Surrogate-model predictions

surrogate r²SCAN predicts that interstitial vanadium diffusion in 4H-silicon carbide (+2 charge state) has a migration barrier of 2.92 eV. ML-HSE predicts that Ge on B's site next to interstitial Be in cubic BAs (space group F-43m) has a binding energy E<sub>b</sub> ((Ge<sub>B</sub>–Be<sub>i</sub>)<sup>•</sup> formed from Ge<sub>B</sub><sup>•</sup> + Be<sub>i</sub><sup>×</sup>, positive means attraction) of 0.06 eV. estimated HSE gives N on B's site next to Ti on B's site in h-BN (space group P63/mmc) a binding energy E<sub>b</sub> ((N<sub>B</sub>–Ti<sub>B</sub>)<sup>••</sup> formed from N<sub>B</sub><sup>•</sup> + Ti<sub>B</sub><sup>•</sup>, positive means attraction) of -0.38 eV. ML-estimated r²SCAN gives migration of the N<sub>O</sub>–V<sub>O</sub> pair in polar orthorhombic hafnium oxide (neutral) a migration barrier of 2.08 eV. ML-HSE gives the F–Al complex (F<sub>i</sub>–Al<sub>In</sub>) in monoclinic IGZO (space group P2/m, monoclinic) (an ordered alloy) (remark: shallow levels aren't counted) a (+/0) defect level above the top of the valence band of 0.6 eV. ML-HSE gives the N–Lu complex (NO–LuY) in cubic yttrium oxide (remark: shallow levels aren't counted) a (0/-) defect level above the top of the valence band of 2.46 eV. surrogate HSE gives Y on Ga's site next to interstitial H in wurtzite GaN (space group P63mc) a binding energy E<sub>b</sub> ((Y<sub>Ga</sub>–H<sub>i</sub>)<sup>•</sup> formed from Y<sub>Ga</sub><sup>×</sup> + H<sub>i</sub><sup>•</sup>, positive means attraction) of 0.54 eV. ML-HSE predicts that the C–Sr complex (C<sub>i</sub>–Sr<sub>Zr</sub>) in monoclinic zirconia (remark: shallow levels aren't counted) has a (2+/-) defect level above the top of the valence band of 3.21 eV.